Machine-learning estimates, not calculations

| Formula | Functional | Remark | Result |
|---|---|---|---|
| cubic YIr2(110) grown on tetragonal NbAs(001) | ML-predicted r2SCAN+rVV10 | - | work of interfacial separation 4.47 J m⁻² |
| tetragonal FePd(001) grown on cubic HfW2(100) | ML-predicted r2SCAN+rVV10 | - | work of interfacial separation 5.33 J m⁻² |
| hcp Os(10-10) grown on tetragonal YSi2(001) | ML-predicted r2SCAN+rVV10 | - | work of interfacial separation 4.7 J m⁻² |
| tetragonal Mn2Au(001) grown on cubic CsBr(100) | ML-predicted r2SCAN+rVV10 | this method failed a lab check: work of separation | work of interfacial separation 0.37 J m⁻² |
| cubic NbC(100) grown on orthorhombic Ni2Ge(001) | ML-predicted r2SCAN+rVV10 | - | work of interfacial separation 2.76 J m⁻² |
| cubic Laves phase PrPt2(100) grown on orthorhombic Cr3C2(100) | ML-predicted r2SCAN+rVV10 | - | work of interfacial separation 3.89 J m⁻² |
| cubic LaPd3(100) grown on hexagonal MoN(10-10) | ML-predicted r2SCAN+rVV10 | - | work of interfacial separation 3.07 J m⁻² |
| P63/mcm Zr5Si3(10-10) on F-43m CdTe(110) | ML-predicted r2SCAN+rVV10 | this method failed a lab check: work of separation | work of interfacial separation 1.86 J m⁻² |
| Fm-3m Co2FeAl(100) on Pnma SrHfO3(010) | ML-predicted r2SCAN+rVV10 | this method failed a lab check: work of separation | work of interfacial separation 2.77 J m⁻² |
| monoclinic NbAs2(10-1) grown on trigonal HfTe2(0001) | ML-predicted r2SCAN+rVV10 | - | work of interfacial separation 0.36 J m⁻² |
| Os(0001)/S-ended Ti2SC(0001) | ML-predicted r2SCAN+rVV10 | this method has passed no lab check, and failed one on pairs that react | work of separation (WoS) 2.47 J m⁻² |
| CsCl-type TbZn(100) grown on PbFCl-type CaHBr(001) | ML-predicted r2SCAN+rVV10 | this method failed a lab check: work of separation | work of interfacial separation 0.5 J m⁻² |
| Pm-3m VIr3(110) on Fd-3m ZrW2(110) | ML-predicted r2SCAN+rVV10 | - | work of interfacial separation 6.85 J m⁻² |
| cubic SrTl(110) grown on 1:2 ordered perovskite Ba3MgNb2O9(11-20) | ML-predicted r2SCAN+rVV10 | this method failed a lab check: work of separation | work of interfacial separation 1.28 J m⁻² |
| hexagonal Nb3S4(11-20) grown on hexagonal HfB2(11-20) | ML-predicted r2SCAN+rVV10 | - | work of interfacial separation 2.04 J m⁻² |
| tetragonal MgF2(100) grown on trigonal BaMg2As2(10-11) | ML-predicted r2SCAN+rVV10 | - | work of interfacial separation 0.47 J m⁻² |
| Pnma Ni2Si(001) on I4/mmm BaO2(001) | ML-predicted r2SCAN+rVV10 | this method failed a lab check: work of separation | work of interfacial separation 3.41 J m⁻² |
| Ia-3 Mg3P2(110) on F-43m BAs(110) | ML-predicted r2SCAN+rVV10 | - | work of interfacial separation 1.09 J m⁻² |
| Re(0001) on RhSi(110) (FeSi structure) | ML-predicted r2SCAN+rVV10 | this method has passed no lab check, and failed one on pairs that react | work of separation (WoS) 3.81 J m⁻² |
| Al3Sc(111)/TiSi(110) | ML-predicted r2SCAN+rVV10 | this method has passed no lab check, and failed one on pairs that react | work of separation (WoS) 2.29 J m⁻² |
| bcc Nb(100) grown on L12 NbRh3(111) | ML-predicted r2SCAN+rVV10 | - | work of interfacial separation 4.55 J m⁻² |
| orthorhombic Cu3Sn(100) grown on cubic YB12(111) | ML-predicted r2SCAN+rVV10 | - | work of interfacial separation 3.09 J m⁻² |
| TiSi2(021) [Cmcm] grown on L21 Co2FeAl(111) | ML-predicted r2SCAN+rVV10 | - | work of interfacial separation 4.61 J m⁻² |
| orthorhombic Y4C5(010) grown on monoclinic CoGe(100) | ML-predicted r2SCAN+rVV10 | - | work of interfacial separation 3.12 J m⁻² |
| Fm-3m PtSn2(111) on Pm-3m TiIr3(100) | ML-predicted r2SCAN+rVV10 | - | work of interfacial separation 2.91 J m⁻² |
| tetragonal TlInSe2(100) grown on cubic GaAs(111)B | ML-predicted r2SCAN+rVV10 | - | work of interfacial separation 0.49 J m⁻² |
| La(111)/LiCl(001) | ML-predicted r2SCAN+rVV10 | this method failed a lab check: a work of adhesion's change between two substrates | work of separation (WoS) 0.41 J m⁻² |
| tetragonal NbP(001) grown on δ-NbN(100) | ML-predicted r2SCAN+rVV10 | - | work of interfacial separation 2.94 J m⁻² |
| CuAu(101)/LiTaO3(10−10) | ML-predicted r2SCAN+rVV10 | this method failed a lab check: a work of adhesion's change between two substrates | work of separation (WoS) 0.79 J m⁻² |
| Rh(111) on Ti-ended CaTiO3(010) (orthorhombic perovskite structure) | ML-predicted r2SCAN+rVV10 | this method failed a lab check: a work of adhesion's change between two substrates | work of separation (WoS) 1.6 J m⁻² |
| C15 NdPt2(100) grown on rock-salt InTe(100) | ML-predicted r2SCAN+rVV10 | - | work of interfacial separation 1.79 J m⁻² |
| zinc-blende ZnTe(100) grown on tetragonal CdZnTe2(100) [zincblende (110)] | ML-predicted r2SCAN+rVV10 | - | work of interfacial separation 0.43 J m⁻² |